{"compound": "MgAl14Zn", "space_group": "P4/mmm", "method": "ML-r²SCAN", "reflectance dip wavelength [nm]": 684}
{"compound": "MgScPtGe2", "space_group": "C2/m", "method": "ML-r²SCAN", "maximum Drude plasma frequency [eV]": 4.17}
{"compound": "Mg5Zr6Sc4Ga6", "space_group": "Pmmm", "method": "ML-r²SCAN", "reflectance (λ = 450 nm) [%]": 50.6}
{"compound": "SrLaInO4", "space_group": "P41212", "method": "ML-r²SCAN+rVV10", "predicted minimum direct band gap [eV]": 3.45}
{"compound": "Rb2NaInH6", "space_group": "Fm-3m", "method": "ML-r²SCAN", "VB1–VB2 splitting [eV]": 0.870}
{"compound": "Ba5In6Ag2PdS2O22", "space_group": "P-1", "method": "ML-r²SCAN", "longitudinal sound velocity vL [km s⁻¹]": 4.74}
{"compound": "MgAu3", "space_group": "P63/mmc", "method": "ML-r²SCAN", "vF,rms [×10⁵ m/s]": 11.6}
{"compound": "BaZnMnTe3", "space_group": "Cc", "method": "ML-r²SCAN+rVV10", "lattice vibrational free energy at 100 K [meV/atom]": 10.1}
{"compound": "C15H12Au2", "space_group": "P21", "method": "ML-r²SCAN", "electronic band gap at the r2SCAN level without SOC [eV]": 2.74}
{"compound": "BaMgSnTe3", "space_group": "P21/m", "method": "ML-r²SCAN+rVV10", "cV(298 K) [J/(g K)]": 0.217}
{"compound": "FrKS2", "space_group": "P1", "method": "ML-r²SCAN+rVV10", "energy separation between the two lowest conduction bands [eV]": 0.80}
{"compound": "FrRb2Au3", "space_group": "P4/mmm", "method": "ML-r²SCAN", "predicted Eg^SOC [eV]": 0.60}
{"compound": "Mo2SiO6", "space_group": "C2/m", "method": "ML-r²SCAN", "net magnetic moment μ [μB/atom]": 0.000}
{"compound": "RbNpAgO6", "space_group": "Imma", "method": "ML-r²SCAN", "energy of the next same-spin conduction band above the lowest conduction band [eV]": 0.04}
{"compound": "Ni3Pt2", "space_group": "I4/mmm", "method": "ML-r²SCAN", "spin polarization of the current [%]": 32}
{"compound": "CrCo2Pt3O12", "space_group": "P4/mmm", "method": "ML-r²SCAN+U+rVV10", "bare intraband plasma frequency ħω_p [eV]": 1.78}
{"compound": "HfScO", "space_group": "P4/nmm", "method": "ML-r²SCAN", "smallest principal plasma frequency [eV]": 2.76}
{"compound": "Hf4TiPd", "space_group": "P4/mmm", "method": "ML-r²SCAN", "daylight transmittance of a 10 nm film [%]": 24.1}
{"compound": "Mg8Pt2Ag", "space_group": "Ibam", "method": "ML-r²SCAN", "reflectance dip wavelength [nm]": 541}
{"compound": "Ba3Sr3Ca2Ge2N8", "space_group": "P1", "method": "ML-r²SCAN", "frequency of the most intense IR-active phonon [cm-1]": 495}
{"compound": "KYTlCdIF6", "space_group": "P-31c", "method": "ML-r²SCAN + spin-orbit coupling", "r²SCAN energy gap with spin-orbit interaction [eV]": 3.11}
{"compound": "Lu2WO6 (001) [P2/c]/V (110) [Im-3m]", "method": "ML-r²SCAN+rVV10", "d_min (film–substrate) [angstrom]": 1.92}
{"compound": "K4Mg2HfIrO6F6", "space_group": "I4/mmm", "method": "ML-r²SCAN+rVV10", "volume per atom [A^3/atom]": 12.6}
{"compound": "Sc4NiPt3", "space_group": "Pmmm", "method": "ML-r²SCAN", "reflectance (λ = 650 nm) [%]": 60.0}